According to ML-r2SCAN meta-GGA, Ca₂Ni₆SiB [R3̄m] has a ρ(300 K) of 26.6 uOhm cm.
According to ML-HSE06 + spin-orbit coupling, the GaAs₁₋ₓPₓ (x = 0.375)–AlAs₁₋ₓPₓ (x = 0.625) heterointerface, strained to InP (001) (remark: this method failed a lab check) has an electron barrier from the first layer into the second layer of -0.07 eV.
According to ML-r2SCAN+rVV10 with HSE06 band edges, Fm-3m SrTe(100) on Amm2 BaTiO3(010) has a hole barrier from the film into the substrate of 2.69 eV.
According to ML-r2SCAN+rVV10 with HSE06 band edges, Ni (111) bonded to ZnAl₂O₄ (001) (spinel type) has an electron injection barrier of 2.71 eV.